At the ML-r2SCAN+rVV10 level, double-layer TiGeTe (remark: this method failed a lab check) shows a work of adhesion of 0.462 J m⁻².

At the ML-r2SCAN+rVV10 level, double-layer MoNCl<sub>3</sub> (remark: this method failed a lab check) shows a work of adhesion of 0.161 J m⁻².

At the ML-r2SCAN+rVV10 level, double-layer HfTeS (remark: this method failed a lab check) shows a work of adhesion of 0.278 J m⁻².

At the ML-r2SCAN+rVV10 level, double-layer OsOBr<sub>2</sub> (remark: this method failed a lab check) shows a work of adhesion of 0.284 J m⁻².

At the ML-r2SCAN+rVV10 level, double-layer AlSe (remark: this method failed a lab check) shows a work of adhesion of 0.224 J m⁻².

At the ML-r2SCAN+rVV10 level, bilayer LuI<sub>3</sub> (space group 12) (remark: this method failed a lab check) shows a work of adhesion of 0.185 J m⁻².

According to ML-r2SCAN+rVV10, double-layer GaGeSe (remark: this method failed a lab check) has a work of adhesion of 0.251 J m⁻².

According to ML-r2SCAN+rVV10, double-layer ThTe<sub>2</sub>Br<sub>2</sub> (remark: this method failed a lab check) has a work of adhesion of 0.229 J m⁻².

At the ML-r2SCAN+rVV10 level, double-layer Ni<sub>2</sub>SbSe<sub>2</sub> (remark: this method failed a lab check) shows a work of adhesion of 0.492 J m⁻².

According to ML-r2SCAN+rVV10, double-layer MgCl(OH) (remark: this method failed a lab check) has a work of adhesion of 0.381 J m⁻².

At the ML-r2SCAN+rVV10 level, double-layer VCu<sub>2</sub>Te<sub>3</sub> (remark: this method failed a lab check) shows a work of adhesion of 0.345 J m⁻².

At the ML-r2SCAN+rVV10 level, double-layer CdPSe<sub>3</sub> (remark: this method failed a lab check) shows a work of adhesion of 0.249 J m⁻².

At the ML-r2SCAN+rVV10 level, double-layer TaTe<sub>2</sub> (remark: this method failed a lab check) shows a work of adhesion of 0.413 J m⁻².

At the ML-r2SCAN+rVV10 level, bilayer NbNiTe5 (remark: this method failed a lab check) shows a work of adhesion of 0.351 J m⁻².

According to ML-r2SCAN+rVV10, double-layer NaTa<sub>2</sub>S<sub>4</sub> (remark: this method failed a lab check) has a work of adhesion of 0.377 J m⁻².

According to ML-r2SCAN+rVV10, double-layer MnS<sub>2</sub> (remark: this method failed a lab check) has a work of adhesion of 0.301 J m⁻².

At the ML-r2SCAN+rVV10 level, double-layer YPS<sub>4</sub> (remark: this method failed a lab check) shows a work of adhesion of 0.217 J m⁻².

According to ML-r2SCAN+rVV10, double-layer MoCdTeO<sub>6</sub> (remark: this method failed a lab check) has a work of adhesion of 0.552 J m⁻².

According to ML-r2SCAN+rVV10, double-layer WAg<sub>2</sub>S<sub>4</sub> (remark: this method failed a lab check) has a work of adhesion of 0.235 J m⁻².

According to ML-r2SCAN+rVV10, double-layer Nb<sub>2</sub>NiTe<sub>6</sub> (remark: this method failed a lab check) has a work of adhesion of 0.356 J m⁻².

According to ML-r2SCAN+rVV10, double-layer AgBiP<sub>2</sub>Se<sub>6</sub> (remark: this method failed a lab check) has a work of adhesion of 0.262 J m⁻².

According to ML-r2SCAN+rVV10, double-layer Nb<sub>2</sub>PtSe<sub>6</sub> (remark: this method failed a lab check) has a work of adhesion of 0.354 J m⁻².

According to ML-r2SCAN+rVV10, double-layer RbCSAg<sub>3</sub>F<sub>3</sub> (remark: this method failed a lab check) has a work of adhesion of 0.377 J m⁻².

At the ML-r2SCAN+rVV10 level, bilayer MnGa2S4 (remark: this method failed a lab check) shows a work of adhesion of 0.298 J m⁻².

According to ML-r2SCAN+rVV10, double-layer Bi<sub>3</sub>Te<sub>4</sub> (remark: this method failed a lab check) has a work of adhesion of 0.332 J m⁻².

According to ML-r2SCAN+rVV10, double-layer NbNi<sub>2</sub>Se<sub>3</sub> (remark: this method failed a lab check) has a work of adhesion of 0.350 J m⁻².

At the ML-r2SCAN+rVV10 level, bilayer In2Te5 (remark: this method failed a lab check) shows a work of adhesion of 0.283 J m⁻².

According to ML-r2SCAN+rVV10, double-layer PdO<sub>2</sub> (remark: this method failed a lab check) has a work of adhesion of 0.384 J m⁻².

According to ML-r2SCAN+rVV10, double-layer Pd<sub>2</sub>SbTe<sub>2</sub> (remark: this method failed a lab check) has a work of adhesion of 0.591 J m⁻².

According to ML-r2SCAN+rVV10, bilayer Fe3S4 (remark: this method failed a lab check) has a work of adhesion of 0.381 J m⁻².

According to ML-r2SCAN+rVV10, double-layer Pd<sub>3</sub>Pb<sub>2</sub>Te<sub>2</sub> (remark: this method failed a lab check) has a work of adhesion of 0.572 J m⁻².

According to ML-r2SCAN+rVV10, double-layer NbMoS<sub>4</sub> (remark: this method failed a lab check) has a work of adhesion of 0.379 J m⁻².